ML-r2SCAN meta-GGA gives monoclinic Cd2MgIrO6 [P21/c] a hole effective mass of 2.90 mₑ.

ML-r²SCAN, averaged at 300 K, over all directions gives orthorhombic InSc3O6 [Pna21] an average hole effective mass of 5.0 mₑ.

ML-r²SCAN+U gives triclinic Co2MnO5 [P-1] a hole effective mass of 4.2 mₑ.

ML-r²SCAN+U+rVV10 predicts that C2H18CoN2O12Te2 [P-1] has a hole effective mass of 19.8 mₑ.

ML-r2SCAN meta-GGA gives monoclinic ThVO4F [C2/m] a hole effective mass of 4.1 mₑ.

ML-r2SCAN meta-GGA gives orthorhombic Ba3CaZnSi6O17 [Ama2] a hole effective mass of 10.0 mₑ.

ML-r2SCAN meta-GGA gives Sr3YGaSnO8 [P2/m] a hole effective mass of 2.49 mₑ.

ML-r2SCAN meta-GGA gives monoclinic Na2LiInO3 [Cc] a hole effective mass of 5.2 mₑ.

ML-r²SCAN+rVV10 predicts that orthorhombic Ba2Al2Te5 [Aea2] has a hole effective mass of 0.89 mₑ.

ML-r2SCAN meta-GGA gives rhombohedral Y9Ga5S21 [R3] a hole effective mass of 2.62 mₑ.

ML-r²SCAN+rVV10 predicts that rhombohedral InCrNbO7 [R-3] has a hole effective mass of 6.6 mₑ.

ML-r2SCAN meta-GGA predicts that rhombohedral RbLi2Rh3F12 [R-3m] has a hole effective mass of 9.6 mₑ.

ML-r²SCAN+rVV10 predicts that orthorhombic SrGeSe2 [Pmn21] has a hole effective mass of 0.65 mₑ.

ML-r2SCAN meta-GGA gives monoclinic Na3Si3Ag2N3O6 [Cm] a hole effective mass of 2.41 mₑ.

ML-r²SCAN+rVV10 predicts that Te4AsP3Br4 [P-1] has a hole effective mass of 1.67 mₑ.

ML-HSE06 with spin-orbit coupling where it matters, averaged at 300 K, over all directions predicts that monoclinic ordered Mg0.75Cd0.25Se [Pm] has a ⟨m_h*⟩ (HSE06) of 1.16 mₑ.

ML-r²SCAN+U+rVV10 predicts that FrKFe4Cl14 [C2/m] has a hole effective mass of 7.5 mₑ.

ML-r²SCAN+rVV10 gives monoclinic C8H4N4O2Ge [C2/c] a hole effective mass of 5.4 mₑ.

ML-r2SCAN meta-GGA gives cubic NbIrTe [P213] a hole effective mass of 0.59 mₑ.

ML-r2SCAN meta-GGA predicts that triclinic NaAgH2 [P-1] has a hole effective mass of 0.66 mₑ.

ML-r2SCAN meta-GGA predicts that triclinic Th3In3Ge9WN21 [P-1] has a hole effective mass of 2.92 mₑ.

ML-r2SCAN meta-GGA gives monoclinic BaW2SeO9 [P21] a hole effective mass of 7.3 mₑ.

ML-r²SCAN+rVV10 predicts that orthorhombic Rb6LaGdY4S12 [Cmm2] has a hole effective mass of 1.35 mₑ.

ML-r2SCAN meta-GGA gives rhombohedral CaSc2TiO6 [R3] a hole effective mass of 4.8 mₑ.

ML-r2SCAN meta-GGA predicts that Bi9VO16 [P-4] has a hole effective mass of 4.9 mₑ.

ML-r2SCAN meta-GGA gives monoclinic HgSnF5 [C2/c] a hole effective mass of 3.3 mₑ.

ML-r²SCAN+U gives orthorhombic Li2Ni5MnO8 [Cmcm] a hole effective mass of 2.03 mₑ.

ML-r²SCAN+rVV10, averaged at 300 K predicts that rhombohedral YGaF6 [R-3] has an average hole effective mass of 9.3 mₑ.

ML-r2SCAN meta-GGA predicts that La2TiNbO3N3 [Pm] has a hole effective mass of 1.12 mₑ.

ML-r2SCAN meta-GGA predicts that triclinic NbVCoNiSn2 [P1] has a hole effective mass of 2.48 mₑ.

ML-r²SCAN+rVV10 predicts that CaMgTe2 [P-3m1] has a hole effective mass of 0.58 mₑ.

ML-r²SCAN+rVV10 predicts that trigonal CsIn3Cl8 [P-3m1] has a hole effective mass of 5.8 mₑ.